Rb₂TlGaO₄ [I4̄]
functional: ML-r2SCAN + spin-orbit coupling
SOC-corrected r2SCAN band gap: 1.91 eV

CsBrAsO₃F [P6₃mc]
functional: ML-r2SCAN + spin-orbit coupling
SOC-corrected r2SCAN band gap: 3.52 eV

C7H18Sb2 [Cmc21]
functional: ML-r2SCAN + spin-orbit coupling
SOC-corrected r2SCAN band gap: 2.91 eV

CoH18C24N2Cl3 [P-1]
functional: ML-r2SCAN + spin-orbit coupling
SOC-corrected r2SCAN band gap: 1.56 eV

C₁₁H₁₆Cl₂N₂O₂Ca [P1̄]
functional: ML-r2SCAN + spin-orbit coupling
SOC-corrected r2SCAN band gap: 3.57 eV

CsInSiO₄ [Pna2₁]
functional: ML-r2SCAN + spin-orbit coupling
SOC-corrected r2SCAN band gap: 3.63 eV

Li2ScInSe4 [I-4]
functional: ML-r2SCAN + spin-orbit coupling
SOC-corrected r2SCAN band gap: 2.68 eV

ZrHPoCl [R3m]
functional: ML-r2SCAN + spin-orbit coupling
SOC-corrected r2SCAN band gap: 0.98 eV

C₂₄H₂₈Ta₄Ca₁₄ [P1]
functional: ML-r2SCAN + spin-orbit coupling
SOC-corrected r2SCAN band gap: 1.42 eV

K₈Mg₂UAs₂S₁₄ [C2/m]
functional: ML-r2SCAN + spin-orbit coupling
SOC-corrected r2SCAN band gap: 1.19 eV

In3AsS3 [P21/m]
functional: ML-r2SCAN + spin-orbit coupling
SOC-corrected r2SCAN band gap: 0.60 eV

K₂Te₃ [Cmc2₁]
functional: ML-r2SCAN + spin-orbit coupling
SOC-corrected r2SCAN band gap: 0.60 eV

K2LiAsS4 [Pm]
functional: ML-r2SCAN + spin-orbit coupling
SOC-corrected r2SCAN band gap: 2.07 eV

Li4ScCd2Sn2S10 [Cm]
functional: ML-r2SCAN + spin-orbit coupling
SOC-corrected r2SCAN band gap: 0.38 eV

Zn3BiSb3CO14 [C2/m]
functional: ML-r2SCAN + spin-orbit coupling
SOC-corrected r2SCAN band gap: 2.37 eV

YSb₃Se₆ [P2₁/m]
functional: ML-r2SCAN + spin-orbit coupling
SOC-corrected r2SCAN band gap: 0.69 eV

NaLi₂Co₃SnO₈ [P2₁/c]
functional: ML-r2SCAN + spin-orbit coupling
SOC-corrected r2SCAN band gap: 1.78 eV

Sn(SO₄)F₂ [P1]
functional: ML-r2SCAN + spin-orbit coupling
SOC-corrected r2SCAN band gap: 3.89 eV

Ba₈Mg₂VClO₁₂ [Pbcm]
functional: ML-r2SCAN + spin-orbit coupling
SOC-corrected r2SCAN band gap: 2.61 eV

LaTa₃O₉ [Pnma]
functional: ML-r2SCAN + spin-orbit coupling
SOC-corrected r2SCAN band gap: 3.19 eV

Dy2Sn2O7 [Fd-3m]
functional: ML-r2SCAN + spin-orbit coupling
remark: 4f levels left out
SOC-corrected r2SCAN band gap: 3.57 eV

CsRbC₂O₄ [Pnma]
functional: ML-r2SCAN + spin-orbit coupling
SOC-corrected r2SCAN band gap: 4.09 eV

NaDyO₂ [R3̄m]
functional: ML-r2SCAN + spin-orbit coupling
remark: 4f levels left out
SOC-corrected r2SCAN band gap: 4.89 eV

Na₂TlAsF₈ [I4̄2d]
functional: ML-r2SCAN + spin-orbit coupling
SOC-corrected r2SCAN band gap: 4.67 eV